Surrogate-model predictions

α-Al2O3 (R-3c), Ca on Al's site next to Zn on Al's site; ML-estimated HSE (remark: shallow levels aren't counted); (−/0) defect level above the top of the valence band 1.18 eV
HfSiO4 (I41/amd), As on Si's site next to B on Si's site; surrogate HSE; Eb (positive = bound) for As_Si^- + B_Si^- → (As_Si-B_Si)^2- -0.15 eV
monoclinic hafnium(IV) oxide (P2_1/c, #14), zirconium–boron complex (Zr_Hf–B_Hf); surrogate HSE; Eb (positive = bound) for EF = Ev + Eg/2 0.09 eV
4H-carborundum, complex of interstitial vanadium and germanium at the silicon position; ML-predicted HSE; Eb (positive = bound) for n-type limit, EF = Ec 0 eV
elemental silicon, carbon–silver complex (C_i–Ag_Si); ML-estimated HSE; Eb (positive = bound) for Ag_Si^- + C_i^- → (Ag_Si-C_i)^2- 1.48 eV
zinc monoxide, cadmium–carbon complex (Cd_Zn–C_O); surrogate HSE; Eb (positive = bound) for n-type limit, EF = Ec 0.27 eV
h-boron nitride (P63/mmc, hexagonal), pair made of a silicon dopant on a boron site and a copper dopant on a boron site; ML-estimated HSE; Eb (positive = bound) for Cu_B^2- + Si_B^- → (Cu_B-Si_B)^3- -0.21 eV
baddeleyite (zirconium(IV) oxide), cobalt–nitrogen complex (Co_i–N_O); ML-predicted HSE; Eb (positive = bound) for N_O^5+ + Co_i^3+ → (N_O-Co_i)^8+ -2.01 eV